Estimates, from a fitted model

Columns: ML-estimated Debye temperature [kelvins]; ML-estimated volume per atom [Å³]; ML-estimated bulk modulus B [GPa]
Lu3Ni2Bi | 210, 21.1, 86
LaBPd | 247, 18.24, 103
HfNbY | 212, 23.9, 80
TaCrSi | 440, 14.02, 212
Sm0.85La0.15Te1.85 | 207, 30.1, 60
Sr2LiLuB4S10 | 284, 20.2, 38.7
SrCa2Fe2Ge3 | 293, 21.9, 59
B2Cl5 | 152, 25.6, 6.2